At the ML-r²SCAN level, Ta2Ti4Cu3C3 (C2/c, #15) shows an absorption cross section per unit volume of a small sphere in water from 400 to 700 nm of 15.0 μm²/μm³. At the ML-r²SCAN level, Li4Si2H5RuPt6 (P-1, #2) shows an absorption cross section per unit volume of a small sphere in water from 400 to 700 nm of 20.0 μm²/μm³. According to ML-r²SCAN, CaAuPt10 (Pmmm, #47) has an absorption cross section per unit volume of a small sphere in water from 400 to 700 nm of 14.7 μm²/μm³. At the ML-r²SCAN level, LaAu2Zn (Pnma) shows an absorption cross section per unit volume of a small sphere in water from 400 to 700 nm of 20.6 μm²/μm³. According to ML-r²SCAN, Ca6AuO5 (P-4) has an absorption cross section per unit volume of a small sphere in water from 400 to 700 nm of 13.9 μm²/μm³. At the ML-r²SCAN level, Zr3PdNb2In3 (P-62m) shows an absorption cross section per unit volume of a small sphere in water from 400 to 700 nm of 13.6 μm²/μm³. According to ML-r²SCAN, Zr4CoGe (P4/mcc) has an absorption cross section per unit volume of a small sphere in water from 400 to 700 nm of 14.6 μm²/μm³. At the ML-r²SCAN level, Zr3Nb6C8 (P-31m, #162) shows an absorption cross section per unit volume of a small sphere in water from 400 to 700 nm of 14.7 μm²/μm³. At the ML-r²SCAN level, Sr5Gd3AlV3In4 (P4/mmm, #123) shows an absorption cross section per unit volume of a small sphere in water from 400 to 700 nm of 21.7 μm²/μm³. According to ML-r²SCAN, Ti4NiSi (P4/mcc, #124) has an absorption cross section per unit volume of a small sphere in water from 400 to 700 nm of 14.5 μm²/μm³. At the ML-r²SCAN level, ScCuRu4Al2 (R-3m, #166) shows an absorption cross section per unit volume of a small sphere in water from 400 to 700 nm of 15.5 μm²/μm³. According to ML-r²SCAN, BaSrInO4 (C2221) has an absorption cross section per unit volume of a small sphere in water from 400 to 700 nm of 5.04 μm²/μm³. According to ML-r²SCAN, Ba3Cu2Ga7 (R-3m) has an absorption cross section per unit volume of a small sphere in water from 400 to 700 nm of 16.9 μm²/μm³. At the ML-r²SCAN level, Ba2Au3Sn (Pmm2, #25) shows an absorption cross section per unit volume of a small sphere in water from 400 to 700 nm of 24.6 μm²/μm³. According to ML-r²SCAN, SnTi2Se (Cmcm, #63) has an absorption cross section per unit volume of a small sphere in water from 400 to 700 nm of 15.1 μm²/μm³. According to ML-r²SCAN, Y5Pb3P (P63/mcm) has an absorption cross section per unit volume of a small sphere in water from 400 to 700 nm of 15.1 μm²/μm³.